Machine-learning estimates, not calculations

| Compound | Symmetry | Case | Method | Remark | Result |
|---|---|---|---|---|---|
| bulk 2H-WSe2 | - | diffusing P interstitials with charge +1 | ML-HSE06 | - | migration barrier 1.15 eV |
| tungstenite (WS2) | P63/mmc | Ca_W substitution paired with a Se_S substitution | ML-estimated HSE06 | shallow levels aren't counted | 0/-1 thermodynamic level (from VBM) 0.36 eV |
| SnO | - | diffusing I interstitials [+1], tetragonal | ML-r2SCAN | - | migration barrier 0.61 eV |
| crystalline InGaZnO4, with Ga and Zn ordered in rows | - | germanium in place of one indium atom paired with substitutional lithium on the gallium sublattice | estimated HSE06 | shallow levels aren't counted | transition level above valence band (+1/0) 0.5 eV |
| diamond-cubic Ge | Fd-3m | Cr in place of one Ge atom next to an extra, interstitial N atom | estimated HSE06 | shallow levels aren't counted | transition level above valence band (+1/0) 0.24 eV |
| anatase TiO2 | I41/amd | nearest-neighbour pair of Zr on the Ti sublattice and substitutional Cl on the O site | ML-HSE06 | - | binding energy for E_F pinned at the host's own trapped hole's level -0.18 eV |
| bulk hexagonal BN | - | complex of an iron atom occupying a boron site and a nitrogen vacancy | ML-estimated HSE06 | - | binding energy (positive if they attract) (Fe_B(-1) + v_N(-1) → Fe_B–v_N(-2)) 3.01 eV |
| SiGe, ordered as zinc blende (the real alloy is random) | - | complex of P occupying one Ge site and a single Nb atom replacing Si at nearest-neighbour separation | estimated HSE06 | - | binding energy evaluated at mid-gap 0.46 eV |
| ZB GaAs | - | complex of substitutional fluorine on the arsenic sublattice and silicon replacing a gallium atom | ML-estimated HSE06 | shallow levels aren't counted | +1/-1 thermodynamic level (from VBM) 0.96 eV |
| HfO2 | Pca21 | sulfur in place of one oxygen atom beside substitutional lutetium on the hafnium sublattice | surrogate HSE06 | shallow levels aren't counted | transition level above valence band (+1/-1) 2.24 eV |
| bixbyite Y2O3 | - | C on O's site next to Li on Y's site | ML-HSE06 | shallow levels aren't counted | location of ε(-3/-4) above the valence band edge 4.92 eV |
| 2H-MoS2 | P63/mmc | vacancy of S next to interstitial Co | ML-estimated HSE06 | - | equilibrium binding energy at the conduction band's bottom 1.61 eV |